Rough figures, taken from calculations and perturbed at random

Task: estimate the approximate HSE06 result for the C_Al-F_O complex in alpha-Al2O3 (R-3c) (remark: C_Al–F_O can rearrange into a lower defect).
Answer: CBM-referenced depth of ε(+3/+2) 7.32 eV

Q: What does approximate r2SCAN give for diffusing Zn interstitials with charge 0 in HfZrO4 (Pc) (ordered ferroelectric)?
A: The migration barrier (along [1 0 0]) is 1.41 eV.